Neural-network predictions.

Calculations on tetragonal Br2 Ga1 Gd1 O2 (space group No. 99) with ML-r²SCAN+rVV10 yield an electron effective mass along c of 1.35 m_0. With ML-DFT-r2SCAN, we obtain for orthorhombic Ag1 O4 Pd1 Yb1 (space group No. 74) an electron effective mass along c of 3.1 m_0.